{"formula": "RbBi5S8", "sg": "#12", "xc": "ML-HSE06", "E_f [eV/atom]": -0.47}
{"formula": "Sr2InAlO6", "sg": "#156", "xc": "ML-r2SCAN", "E_f [eV/atom]": -2.44}
{"formula": "Rb2GeOSeS", "sg": "#12", "xc": "ML-r2SCAN+rVV10", "E_f [eV/atom]": -1.38}
{"formula": "Rh4IrZn", "sg": "#47", "xc": "ML-r2SCAN", "E_f [eV/atom]": -0.07}